Surrogate-model predictions

ML-predicted hybrid DFT (HSE06) predicts that the complex formed by F in an interstitial position and Ni in an interstitial position in wurtzite gallium(III) nitride (space group P63mc, No. 186) has a binding energy (Fermi level in the middle of the gap, positive if bound) of 0.91 eV.
surrogate hybrid DFT (HSE06) predicts that the complex formed by Al-site Sc and Al-site Zr in α-aluminium oxide (space group R-3c, No. 167) has a binding energy ((Sc_Al–Zr_Al)⁰ formed from Sc_Al⁰ + Zr_Al⁰, positive if bound) of 0.42 eV.
estimated hybrid DFT (HSE06) predicts that the complex formed by Si-site Sb and Si-site Ta in β-trisilicon tetranitride (space group P63/m, No. 176) has a binding energy (Fermi level in the middle of the gap, positive if bound) of -0.04 eV.
ML-estimated hybrid DFT (HSE06) predicts that the complex formed by an Ag substitutional and a Sn substitutional in diamond cubic elemental silicon (space group Fd-3m, No. 227) has a binding energy (neutral defects, positive if bound) of 0.29 eV.
ML-hybrid DFT (HSE06) gives the complex formed by a Hf vacancy defect and the O self-interstitial in m-hafnium dioxide a binding energy ((Vac_Hf–O_i)⁺¹ formed from Vac_Hf⁰ + O_i⁺¹, positive if bound) of 2.09 eV.
estimated hybrid DFT (HSE06) predicts that the complex formed by a Si-on-C antisite defect and Cl in an interstitial position in 4H-carborundum has a binding energy ((Si_C–Cl_i)⁺² formed from Si_C⁺¹ + Cl_i⁺¹, positive if bound) of 0.7 eV.
ML-estimated hybrid DFT (HSE06) predicts that the complex formed by Zr-site In and Zr-site Zn in m-zirconium oxide has a binding energy (Fermi level in the middle of the gap, positive if bound) of -0.22 eV.
ML-hybrid DFT (HSE06) gives the complex formed by Cu-site Al and Cu-site Li in cuprite dicopper oxide a binding energy (neutral defects, positive if bound) of 0.03 eV.
ML-hybrid DFT (HSE06) gives C on O's site next to Te on O's site in wurtzite ZnO (space group P63mc) a binding energy ((C_O–Te_O)⁰ formed from C_O⁰ + Te_O⁰, positive if bound) of 0.75 eV.
estimated hybrid DFT (HSE06) predicts that the complex formed by O-site C and Ge-site Li in rutile germanium oxide has a binding energy ((C_O–Li_Ge)⁺² formed from C_O⁺⁴ + Li_Ge⁻², positive if bound) of 6.2 eV.
ML-estimated hybrid DFT (HSE06) gives Lu on Zn's site next to interstitial Co in InGaZnO4 (space group P2/m) (an ordered alloy) a binding energy ((Lu_Zn–Co_i)⁺² formed from Lu_Zn⁺¹ + Co_i⁺¹, positive if bound) of -0.29 eV.
ML-predicted hybrid DFT (HSE06) predicts that a vacancy of As next to interstitial K in CuAu-I ordered InGaAs2 (space group P-4m2) (an ordered alloy) has a binding energy ((Vac_As–K_i)⁺² formed from Vac_As⁺¹ + K_i⁺¹, positive if bound) of 0.06 eV.
surrogate hybrid DFT (HSE06) predicts that the complex formed by Si-site Ge and the Si self-interstitial in α-quartz silicon dioxide (space group P3221, No. 154) has a binding energy ((Ge_Si–Si_i)⁻¹ formed from Ge_Si⁰ + Si_i⁻¹, positive if bound) of 1.53 eV.
surrogate hybrid DFT (HSE06) predicts that the complex formed by Ga-site La and Ga-site Ti in beta-gallia (space group C2/m, No. 12) has a binding energy ((La_Ga–Ti_Ga)⁺² formed from La_Ga⁺¹ + Ti_Ga⁺¹, positive if bound) of -0.04 eV.
ML-estimated hybrid DFT (HSE06) gives the complex formed by F in an interstitial position and Ni in an interstitial position in diamond-cubic germanium (space group Fd-3m, No. 227) a binding energy ((F_i–Ni_i)⁻¹ formed from F_i⁻¹ + Ni_i⁰, positive if bound) of 0.23 eV.
ML-estimated hybrid DFT (HSE06) predicts that the complex formed by Al-site Fe and N-site S in wurtzite aluminium nitride (space group P63mc, No. 186) has a binding energy (Fermi level in the middle of the gap, positive if bound) of 0.6 eV.
ML-predicted hybrid DFT (HSE06) predicts that the complex formed by Si-site Sn and Ge-site vanadium in zinc blende SiGe (space group F-43m, No. 216) (atomically ordered alloy) has a binding energy ((Sn_Si–vanadium_Ge)⁺¹ formed from Sn_Si⁰ + vanadium_Ge⁺¹, positive if bound) of 0.36 eV.
ML-predicted hybrid DFT (HSE06) gives the complex formed by O-site F and Sc-site Re in bixbyite scandium(III) oxide a binding energy (neutral defects, positive if bound) of 0.74 eV.
ML-hybrid DFT (HSE06) predicts that Re on Al's site next to Zn on Al's site in zinc-blende AlAs (space group F-43m) has a binding energy ((Re_Al–Zn_Al)⁻¹ formed from Re_Al⁰ + Zn_Al⁻¹, positive if bound) of 0.07 eV.
ML-predicted hybrid DFT (HSE06) gives the complex formed by Zr-site Al and a Hf vacancy defect in HfZrO4 (hafnium zirconate) (space group Pc, No. 7) (atomically ordered alloy) a binding energy (neutral defects, positive if bound) of 1.02 eV.